compound  space group  method  energy offset of the second conduction band from the first [eV]
C16H12CoO5  P6_3/m  ML-r²SCAN+rVV10  0.04